Values estimated by a neural network (not simulated directly)

We ran ML-r2SCAN meta-GGA on BaMg4Ga2 (Cmmm) and found that its calculated density is 3.57 g/cm³.